Neural-network predictions for materials that may not exist:

ML-r²SCAN+rVV10 run on AlLiB4C4 (space group P21/c) finished: shear modulus = 98 GPa
ML-DFT-r2SCAN run on AuPd4La2P3 (space group P-4m2) finished: shear modulus = 37 GPa
ML-r²SCAN+U run on MoCuCdO4 (space group Pmm2) finished: shear modulus = 45 GPa
ML-DFT-r2SCAN run on Ge2B2Se (space group P-6m2) finished: shear modulus = 63 GPa
ML-r²SCAN+rVV10 run on PtBa5As2O (space group Cmc21) finished: shear modulus = 17 GPa
ML-r²SCAN+rVV10 run on KCa2Te5AsPb4 (space group Pnma) finished: shear modulus = 20 GPa
ML-r²SCAN+rVV10 run on Au5CuSe3 (space group P1) finished: shear modulus = 15 GPa
ML-DFT-r2SCAN run on ScHf5 (space group P-62m) finished: shear modulus = 61 GPa